Sr3Ge2N2 in P21/m by ML-r2SCAN+rVV10 => interband imaginary permittivity ε″ at 0.75 eV 1.26
F2NiPt in Pmc21 by ML-r2SCAN => interband imaginary permittivity ε″ at 0.75 eV 8.6
Y2Hf5InIr6Au4 in F-43m by ML-r2SCAN => interband imaginary permittivity ε″ at 0.75 eV 57
Nd2Mn2Pd in Cmmm by ML-r2SCAN => interband imaginary permittivity ε″ at 0.75 eV 47.1
V2ZrIn in Fm-3m by ML-r2SCAN => interband imaginary permittivity ε″ at 0.75 eV 23.9
BaPdAg2In in Imm2 by ML-r2SCAN => interband imaginary permittivity ε″ at 0.75 eV 45.7
Sr5Au4Sn in P4/mmm by ML-r2SCAN => interband imaginary permittivity ε″ at 0.75 eV 27.2
Sc3Ni2In3 in I-4 by ML-r2SCAN => interband imaginary permittivity ε″ at 0.75 eV 44.6
TiCu8Mo2O10 in C2 by ML-r2SCAN => interband imaginary permittivity ε″ at 0.75 eV 5.10
BaLa7As12Pt16 in P-1 by ML-r2SCAN => interband imaginary permittivity ε″ at 0.75 eV 33.0
Y2Ru3Pd in R-3m by ML-r2SCAN => interband imaginary permittivity ε″ at 0.75 eV 67
Ta2Nb2Ag5Te12S in R-3m by ML-r2SCAN+rVV10 => interband imaginary permittivity ε″ at 0.75 eV 7.9
La4RhZn in F-43m by ML-r2SCAN => interband imaginary permittivity ε″ at 0.75 eV 81
BaMg2PtAu in I4mm by ML-r2SCAN => interband imaginary permittivity ε″ at 0.75 eV 38.1
Sr3Cu7Ga4 in C2/m by ML-r2SCAN => interband imaginary permittivity ε″ at 0.75 eV 50.7
Ga5As in C2/m by ML-r2SCAN => interband imaginary permittivity ε″ at 0.75 eV 61
BaHf3In9Ag3Pd24 in Pm by ML-r2SCAN => interband imaginary permittivity ε″ at 0.75 eV 51.1
Sc2NiPdAl4 in Amm2 by ML-r2SCAN => interband imaginary permittivity ε″ at 0.75 eV 30.6
Sr2PdGe3Zn4 in P-4m2 by ML-r2SCAN => interband imaginary permittivity ε″ at 0.75 eV 31.6
YRhPtIn in P-3m1 by ML-r2SCAN => interband imaginary permittivity ε″ at 0.75 eV 52
TiPdAuAl in Pmmm by ML-r2SCAN => interband imaginary permittivity ε″ at 0.75 eV 38.7
Mn5Pd6Cu in Immm by ML-r2SCAN => interband imaginary permittivity ε″ at 0.75 eV 23.5
Sr3La3In11Sn11 in Immm by ML-r2SCAN => interband imaginary permittivity ε″ at 0.75 eV 76
Pb4Sb2I in I4/mmm by ML-r2SCAN+rVV10 => interband imaginary permittivity ε″ at 0.75 eV 18.3
SrPt2AlSi in P4/nmm by ML-r2SCAN => interband imaginary permittivity ε″ at 0.75 eV 51
La2LuMn2Ge2Pd2 in R-3m by ML-r2SCAN => interband imaginary permittivity ε″ at 0.75 eV 28.7
Nb2GeAu2 in P4mm by ML-r2SCAN => interband imaginary permittivity ε″ at 0.75 eV 40.2
Ni2Se3 in Im-3m by ML-r2SCAN => interband imaginary permittivity ε″ at 0.75 eV 51.0
SrMnBi2 in I4/mmm by ML-r2SCAN+rVV10 => interband imaginary permittivity ε″ at 0.75 eV 9.2
Pd4Cu3Ti in I4/mmm by ML-r2SCAN => interband imaginary permittivity ε″ at 0.75 eV 37.3
Y8AsP4Te3 in R-3m by ML-r2SCAN => interband imaginary permittivity ε″ at 0.75 eV 1.44
Mg8PtZn2 in P-3m1 by ML-r2SCAN => interband imaginary permittivity ε″ at 0.75 eV 44.7